# Properties predicted by machine learning for possibly hypothetical materials (not first-principles results)

ML-r2SCAN run on TiWMn2 intermetallic (No. 225) finished: CIELAB lightness L* = 84.2
ML-r2SCAN run on NdCuGa3 (I4mm) finished: CIELAB lightness L* = 81.3
ML-r2SCAN run on Ca5Ag2Ga intermetallic (No. 187) finished: CIELAB lightness L* = 85.8
ML-r2SCAN run on As2ScO6 (No. 162) finished: CIELAB lightness L* = 40.1
ML-r2SCAN run on ScNi4Pd intermetallic (No. 216) finished: CIELAB lightness L* = 82.5
ML-r2SCAN run on Sc5Rh4Pt intermetallic (No. 123) finished: CIELAB lightness L* = 73.4
ML-r2SCAN run on Ti2MnAu intermetallic (No. 51) finished: CIELAB lightness L* = 77.9
ML-r2SCAN run on NbAg2Cu intermetallic (No. 139) finished: CIELAB lightness L* = 79.0
ML-r2SCAN run on Rh3Sb2 (P-4m2) finished: CIELAB lightness L* = 78.0
ML-r2SCAN run on Sr3CaMg2In3 (P3) finished: CIELAB lightness L* = 81.6
ML-r2SCAN run on NdCoAsN (No. 107) finished: CIELAB lightness L* = 64.8
ML-r2SCAN run on ScZrAu (Cmcm) finished: CIELAB lightness L* = 79.7
ML-r2SCAN run on Cr2RhIr intermetallic (No. 65) finished: CIELAB lightness L* = 83.1
ML-r2SCAN run on Cu3BeSeTe3 (No. 6) finished: CIELAB lightness L* = 51.7
ML-r2SCAN run on EuSb2As2 (No. 139) finished: CIELAB lightness L* = 80.2
ML-r2SCAN run on Sc2Pd3Ga2 intermetallic (No. 12) finished: CIELAB lightness L* = 75.2